Machine-learning estimates, not calculations

Formula & Functional & Remark & W$_{sep}$ [J m⁻²] \\
\hline
Zr(0001) (P6$_{3}$/mmc)/Ag$_{2}$SiS$_{3}$(001) (P2$_{1}$/c) stack & estimated r²SCAN+rVV10 & this method failed a lab check: work of separation & 2.16 \\
NbGe$_{2}$(0001) (P6$_{2}$22)/Xe(110) (Fm-3m) stack & estimated r²SCAN+rVV10 & this method failed a lab check: work of separation & 0.26 \\
SrMg(100) (Pm-3m)/MgTa$_{2}$O$_{6}$(100) (P4$_{2}$/mnm) stack & estimated r²SCAN+rVV10 & this method failed a lab check: work of separation & 1.33 \\
Fm-3m Co2FeAl(110) on C2/m Al2O3(100) & estimated r²SCAN+rVV10 & this method failed a lab check: work of separation & 0.57 \\
NbSe$_{2}$(0001) (P6$_{3}$/mmc)/CuAu(110) (P4/mmm) stack & estimated r²SCAN+rVV10 & - & 1.2 \\
YNiBi(110) (F-43m)/RuSb$_{2}$(110) (Pnnm) stack & estimated r²SCAN+rVV10 & - & 1.7 \\
LaGa$_{2}$(0001) (P6/mmm)/GdScO$_{3}$(110) (Pnma) stack & estimated r²SCAN+rVV10 & this method failed a lab check: work of separation & 1.57 \\
SrMg(100) (Pm-3m)/Ti$_{2}$GaN(0001) (P6$_{3}$/mmc) stack & estimated r²SCAN+rVV10 & - & 2.43 \\
Sn(100) (I4$_{1}$/amd)/CaBr$_{2}$(010) (Pnnm) stack & estimated r²SCAN+rVV10 & this method failed a lab check: work of separation & 0.22 \\
Ta$_{2}$Ni(110) (I4/mcm)/MgSiAs$_{2}$(001) (I-42d) stack & estimated r²SCAN+rVV10 & this method failed a lab check: work of separation & 3.32 \\
Zr(0001) (P6$_{3}$/mmc)/TaTe$_{2}$(20-1) (C2/m) stack & estimated r²SCAN+rVV10 & - & 1.91 \\
Nb$_{3}$Sn(110) (Pm-3n)/NiSi$_{3}$P$_{4}$(102) (I-42m) stack & estimated r²SCAN+rVV10 & this method failed a lab check: work of separation & 4.62 \\
P63/mmc Cd(10-11) on Fm-3m Al(111) & estimated r²SCAN+rVV10 & - & 1.39 \\
Ca(110) (Fm-3m)/ThNi$_{2}$(0001) (P6/mmm) stack & estimated r²SCAN+rVV10 & - & 2.82 \\
Cr$_{2}$AlC(0001) (P6$_{3}$/mmc)/NbP(101) (I4$_{1}$md) stack & estimated r²SCAN+rVV10 & - & 4.76 \\
HfTe$_{3}$(001) (P2$_{1}$/m)/Co$_{2}$MnGe(110) (Fm-3m) stack & estimated r²SCAN+rVV10 & - & 1.8 \\
W$_{2}$C(111) (Pbcn)/MoTe$_{2}$(001) (P2$_{1}$/m) stack & estimated r²SCAN+rVV10 & - & 1.72 \\
KHoS$_{2}$(10-11) (R-3m)/La$_{2}$O$_{2}$Se(0001) (P-3m1) stack & estimated r²SCAN+rVV10 & - & 0.49 \\
P-62m Pd2Si(0001) on P4/mmm MnPt(101) & estimated r²SCAN+rVV10 & - & 3.05 \\
PtSn(10-10) (P6$_{3}$/mmc)/NiGe(001) (Pnma) stack & estimated r²SCAN+rVV10 & - & 2.44 \\
Ir(110) (Fm-3m)/LuPO$_{4}$(110) (I4$_{1}$/amd) stack & estimated r²SCAN+rVV10 & this method failed a lab check: work of separation & 1.07 \\
Be(0001) on Ta2O5(111) (B-type pentoxide structure) & estimated r²SCAN+rVV10 & this method failed a lab check: a work of adhesion's change between two substrates & 0.73 \\
I4/mmm NbPd3(112) on Pm-3m NdHg(111) & estimated r²SCAN+rVV10 & - & 2.9 \\
Cmcm ScSi(010) on Pbam Ru5Si3(110) & estimated r²SCAN+rVV10 & - & 4.21 \\
Mg(0001) (P6$_{3}$/mmc)/Cu$_{2}$SnTe$_{3}$(121) (Imm2) stack & estimated r²SCAN+rVV10 & - & 1.07 \\
HoHg(100) (Pm-3m)/GaN(10-10) (P6$_{3}$mc) stack & estimated r²SCAN+rVV10 & this method failed a lab check: work of separation & 2.91 \\
YSb(100) (Fm-3m)/RbCaF$_{3}$(100) (Pm-3m) stack & estimated r²SCAN+rVV10 & this method failed a lab check: work of separation & 0.88 \\
K$_{2}$Te(111) (Fm-3m)/BaSnO$_{3}$(100) (Pm-3m) stack & estimated r²SCAN+rVV10 & - & 0.84 \\
ZrN(100) (Fm-3m)/CdSnAs$_{2}$(100) (I-42d) stack & estimated r²SCAN+rVV10 & this method failed a lab check: work of separation & 1.05 \\
NbN(10-11) (P-6m2)/CaSnO$_{3}$(001) (Pnma) stack & estimated r²SCAN+rVV10 & this method failed a lab check: work of separation & 3.74 \\
Pm-3m HfIr3(100) on P-4m2 InGaP2(112) [zincblende (110)] & estimated r²SCAN+rVV10 & this method failed a lab check: work of separation & 3.94 \\
HoMg(100) (Pm-3m)/TiW(110) (Fd-3m) [bcc (110)] stack & estimated r²SCAN+rVV10 & - & 2.91 \\